Surrogate-model predictions

Formula, Functional, Remark, Work of separation [J/m2]
rhombohedral Bi (01-12) covered by cubic LaRh2 (110), ML-predicted r2SCAN+rVV10, -, 2.3
Im-3m Ir3Ge7(100) on Im-3m Ta(100), ML-predicted r2SCAN+rVV10, -, 3.9
Os (0001) bonded to Mo-terminated MoB2 (0001), ML-predicted r2SCAN+rVV10, "this method has passed no lab check, and failed one on pairs that react", 5.7
I-42m V3S(110) on I4/mcm Zr2Si(001), ML-predicted r2SCAN+rVV10, -, 3.4
Fm-3m Cu(110) on I4/mcm KN3(100), ML-predicted r2SCAN+rVV10, this method failed a lab check: work of separation, 0.7
Fm-3m Ca(100) on R-3m MgB9N(0001), ML-predicted r2SCAN+rVV10, this method failed a lab check: work of separation, 1.5
tetragonal MgSiAs2 (110) covered by hexagonal Zr5Ge3 (10-10), ML-predicted r2SCAN+rVV10, this method failed a lab check: work of separation, 2.5
Ti (0001) bonded to La2SiO5 (−101), ML-predicted r2SCAN+rVV10, this method failed a lab check: a work of adhesion's change between two substrates, 1.7
cubic SrTl (110) covered by tetragonal WSi2 (110), ML-predicted r2SCAN+rVV10, -, 2.1
tetragonal Cu2ZnGeSe4 (101) covered by α-W (110), ML-predicted r2SCAN+rVV10, this method failed a lab check: work of separation, 2.7
tetragonal Nb3B2 (111) covered by fcc Au (110), ML-predicted r2SCAN+rVV10, -, 3.6
cubic LaPb3 (110) covered by hexagonal BaAg5 (0001), ML-predicted r2SCAN+rVV10, -, 1.4
Fm-3m Al(110) on I4/m Ti5Se4(110), ML-predicted r2SCAN+rVV10, -, 0.9
tetragonal TiGa3 (001) covered by tetragonal Zr5Te4 (110), ML-predicted r2SCAN+rVV10, -, 1.8
B2 YAg (100) covered by orthorhombic Ta3S2 (010), ML-predicted r2SCAN+rVV10, -, 2.4
cubic LuRh2 (100) covered by hexagonal AuSn (0001), ML-predicted r2SCAN+rVV10, -, 3.3